## Ti2Se (1 0 0) [C2/m, No. 12]
ML-r2SCAN results
scalar surface stress ½ Tr f (positive if tensile): -0.20 N/m

## Y2GaInO6 [P2_1/c, No. 14]
ML-r2SCAN+U and HSE06 results
IIR of the strongest band: 1147 km/mol

## Sc7Pt2Au2 [Imm2]
ML-r2SCAN results
transverse sound velocity: 1.98 km s⁻¹

## MgNb15 [Pm-3m, No. 221]
ML-r2SCAN results
spectral position of the reflectivity minimum: 449 nm